Surrogate-model predictions

When an orthorhombic NiGe(011)/tetragonal Hf$_{2}$Si(101) stack is calculated with ML-estimated r2SCAN+rVV10, the ideal work of separation (W$_{sep}$) is 3.12 J/m^2. We ran ML-estimated r2SCAN+rVV10 on an α-Pa(110)/β-Mo$_{2}$N(100) stack and found that its ideal work of separation (W$_{sep}$) is 4.14 J/m^2. We ran ML-estimated r2SCAN+rVV10 on a D03 LaMg$_{3}$(110)/tetragonal Fe$_{2}$B(001) stack and found that its ideal work of separation (W$_{sep}$) is 2.69 J/m^2. We ran ML-estimated r2SCAN+rVV10 on the Ta(110)/SrF$_{2}$(110) interface (remark: this method failed a lab check: a work of adhesion's change between two substrates) and found that its separation work is 0.75 J/m^2. We ran ML-estimated r2SCAN+rVV10 on a C40 TaGe$_{2}$(0001)/orthorhombic CrB(010) stack and found that its ideal work of separation (W$_{sep}$) is 4.47 J/m^2. When a rock-salt NaH(100)/orthorhombic LiB$_{3}$O$_{5}$(100) stack is calculated with ML-estimated r2SCAN+rVV10, the ideal work of separation (W$_{sep}$) is 0.46 J/m^2. We ran ML-estimated r2SCAN+rVV10 on a hexagonal MgB$_{2}$(10-11)/orthorhombic Ba$_{3}$P$_{4}$(100) stack (remark: this method failed a lab check: work of separation) and found that its ideal work of separation (W$_{sep}$) is 1.29 J/m^2. We ran ML-estimated r2SCAN+rVV10 on a cubic V$_{3}$Sb(100)/trigonal Ti$_{6}$O(10-10) stack and found that its ideal work of separation (W$_{sep}$) is 4.26 J/m^2. We ran ML-estimated r2SCAN+rVV10 on a cubic LuRh$_{2}$(110)/monoclinic Sr$_{2}$B$_{2}$O$_{5}$(001) stack (remark: this method failed a lab check: work of separation) and found that its ideal work of separation (W$_{sep}$) is 1.4 J/m^2. When Pmn21 Cu2CdSiS4(010) on Pc Ag2ZnSiS4(010) is calculated with ML-estimated r2SCAN+rVV10, the ideal work of separation (W$_{sep}$) is 0.76 J/m^2. We ran ML-estimated r2SCAN+rVV10 on an orthorhombic SrSn(001)/hexagonal Pt$_{2}$B(0001) stack and found that its ideal work of separation (W$_{sep}$) is 2.45 J/m^2. We ran ML-estimated r2SCAN+rVV10 on an AuCu3-type TmIn$_{3}$(110)/fcc Ni(100) stack and found that its ideal work of separation (W$_{sep}$) is 2.99 J/m^2.